# Estimates from a network trained on simulations for known or invented materials

Q: What does ML-r2SCAN give for CoIrMgAl (F-43m)?
A: The estimated band gap Eg is 0.00 eV.

Q: What does ML-r2SCAN give for ordered Sc0.75Ga0.25N (P3m1)?
A: The rigidity modulus is 115 GPa.